Machine-learning estimates, not calculations

[ML-predicted HSE06] c-Si, B on Si's site next to interstitial Li: binding energy (positive if they attract) (Fermi level at the valence band's top) = 0.34 eV
[surrogate HSE06] zinc-blende GaAs (F-43m), Cr atom at an interstitial site beside Y at a Ga site (remark: shallow levels aren't counted): E(+1/0) − E_VBM = 1 eV
[ML-HSE06] monoclinic zirconium(IV) oxide (P2₁/c), zirconium-site niobium neighboring interstitial vanadium (remark: shallow levels aren't counted): (2-/-) CTL above the VBM = 5 eV
[ML-HSE06] α-Al2O3 (R-3c), Cd on Al's site next to O on Al's site: binding energy of the pair in charge state -6 = -0.15 eV
[surrogate HSE06] 4H-SiC, first-neighbour pair formed by Te occupying one C site and a single Be atom replacing C: binding energy of the complex formed via Be_C(-2) + Te_C(0) → Be_C–Te_C(-2) = 0.75 eV
[ML-estimated HSE06] α-quartz SiO2, complex of Ca replacing a Si atom and a Cr atom at an interstitial site: defect-pair binding energy for Ca_Si(-1) + Cr_i(+1) → Ca_Si–Cr_i(0) = 3.58 eV
[ML-estimated HSE06] β-Ga2O3, complex of P replacing an O atom and Si replacing a Ga atom (remark: shallow levels aren't counted): transition level above valence band (+6/+4) = 1.34 eV
[estimated HSE06] C (Fd-3m), La on the C sublattice and a single S atom replacing C on neighbouring sites: complex binding energy with E_F at mid-gap = 3.73 eV
[surrogate HSE06] monoclinic HfO2, nearest-neighbor pair of Ti substituting for Hf and Be in place of one Hf atom: neutral complex dissociation energy = 0.44 eV
[surrogate HSE06] wurtzite GaN, K_i defect as a nearest neighbour of an interstitial N atom: binding energy (attraction positive) for K_i(+1) + N_i(+1) → K_i–N_i(+2) = -0.39 eV
[surrogate HSE06] wurtzite ZnO, substitutional Sn on the Zn site adjacent to the Co interstitial (remark: shallow levels aren't counted): +4/+3 level relative to the VBM = 0.55 eV
[ML-HSE06] InGaZnO4 (P2/m), N at an O site beside substitutional Cd on the Ga sublattice, an ordered alloy (remark: shallow levels aren't counted): transition level above valence band (+4/+3) = 0.77 eV
[surrogate HSE06] bulk hexagonal BN, single Ge atom replacing B paired with substitutional Si on the B site at nearest-neighbour distance (remark: shallow levels aren't counted): +2/+1 level below the conduction band minimum = 3.24 eV
[ML-estimated r2SCAN] ZnS (F-43m), -2 state of Ni_Zn–V_Zn pair, zinc-blende: migration enthalpy = 1.33 eV
[ML-HSE06] InP (F-43m), aluminum hopping via vacancies, zinc-blende, on In's site, paired with a vacancy of In, charge -3: migration barrier = 2.35 eV
[ML-HSE06] rutile GeO2, As on Ge's site next to Se on O's site: binding energy (Fermi level at the valence band's top) = -1.03 eV